# Values estimated by a neural network (not simulated directly)

| Crystal | Space group | Case | Method | Remark | Result |
|---|---|---|---|---|---|
| MgCN₂ (magnesium carbodiimide) | P6₃/mmc | S_N | ML-DFT-HSE06 | further charges may be stable | (0/-1) CTL above the VBM 3.0 eV |
| Rb3Y(BO3)2 | Pnnm | - | ML-r²SCAN+rVV10 | - | mh* 2.6 m0 |
| Pd(111) on B2O3(01−11) (trigonal boria structure) | - | - | ML-r²SCAN+rVV10 | this method failed a lab check | interfacial cleavage energy 0.5 J/m2 |
| largely disordered PtY on amorphous Al2O3 with 4.5 O/nm² between them | - | - | ML-DFT-r2SCAN | a learned potential made the glass | unrelaxed W_sep 3.3 J/m2 |
| monolayer phosphorene on a Pt₃Sn(111) electrode | - | - | ML-r²SCAN+rVV10 | - | unrelaxed work of adhesion 2.1 J/m2 |
| W4Co2C | Fd-3m | - | ML-DFT-r2SCAN | - | ΔHf 0.0 eV atom⁻¹ |
| Cu₂Ti₁₂Li₆N₃₂Br(101̄7) slab | R3̄m | - | ML-DFT-r2SCAN | - | specific surface energy 0.7 J/m2 |
| CrSr₂N₃ | P1̄ | V_Sr⁰, Sr-rich | ML-DFT-r2SCAN | - | formation energy 3.6 eV |
| ThPdMo2 | Pnma | (110) surface | ML-r²SCAN+rVV10 | - | work function 3.8 eV |
| GaRhGe(111) slab | F4̄3m | - | ML-DFT-r2SCAN | - | specific surface energy 0.9 J/m2 |
| Ca2OCl2 | R-3m, no. 166 | chlorine-site aluminum, in the growth environment that most promotes this defect | ML-r²SCAN with HSE06 band edges | further charges may be stable | defect formation enthalpy with the Fermi energy at midgap 3.0 eV |
| Ca₈BaAs₆ | R3̄ | at 300 K | ML-r²SCAN+rVV10 | - | monoisotopic lattice thermal conductivity 1.8 W/m-K |
| C₄H₁₀Cl₄S₂Se | P2₁ | - | ML-r²SCAN+rVV10 | - | mh* 5 m0 |
| Hf3AgBi | P21/m | (20-1) surface | an ML model of the study of adsorption in HSE06+D4 (starting from r²SCAN's structures) | - | adsorption energy ΔE_S calculated with HSE06+D4 -3.4 eV |
| C2/c Lu₂SiO₅(111̄)/P4/nmm TmOI(001) interface | - | - | ML-r²SCAN+rVV10 with HSE06 band edges | 4f levels left out | VBO (Lu₂SiO₅ relative to TmOI) -0.4 eV |
| amorphous P₅₂As₂₅Bi₁₈Ge₅ | - | - | ML-r²SCAN+rVV10 | a learned potential made the glass | E_form 0.1 eV atom⁻¹ |
| LaCaO₂ | I4₁/amd | - | ML-DFT-r2SCAN | - | incompressibility 123 GPa |
| P42/mnm ZnSb2O6(100) on 4H SiC(0001)A | - | - | ML-r²SCAN+rVV10 with HSE06 band edges | - | VBO (ZnSb₂O₆ relative to SiC) -1.7 eV |
| interface of InP₀.₄₃₇₅As₀.₅₆₂₅ with AlSb₀.₃₇₅As₀.₆₂₅ (substrate: In₀.₃₇₅Ga₀.₆₂₅As(001)) | - | - | ML-HSE06 with spin–orbit coupling | this method failed a lab check | VBO (InAs₀.₅₆₂₅P₀.₄₃₇₅ relative to AlAs₀.₆₂₅Sb₀.₃₇₅) 0.0 eV |
| Si0.4375Ge0.5625/Si0.03125Ge0.96875 on Ge(110) | - | - | ML-HSE06 with spin–orbit coupling | this method failed a lab check | CBO (Si₀.₀₃₁₂₅Ge₀.₉₆₈₇₅ relative to Si₀.₄₃₇₅Ge₀.₅₆₂₅) 0.1 eV |
| amorphous SiO₂-P₂O₅-HfO₂-CaO (16.2 mol% HfO₂, 15.6 mol% P₂O₅ and 11.6 mol% CaO, balance SiO₂) | - | - | ML-r²SCAN+rVV10 | a learned potential made the glass | mass density (ρ) 3.2 g/cm³ |
| AlPtRuSc | Pmmm | - | ML-DFT-r2SCAN | - | ΔHf -1.0 eV atom⁻¹ |
| Zr3Nb on amorphous SiO2 | - | - | ML-DFT-r2SCAN | a learned potential made the glass | unrelaxed W_sep 3.1 J/m2 |
| CaSb₄Te₇ | P3̄m1 | temperature: 300 | ML-r²SCAN+rVV10 | - | r2SCAN-BTE orientationally averaged lattice thermal conductivity at 300 K in the isotopically pure limit 1.4 W/m-K |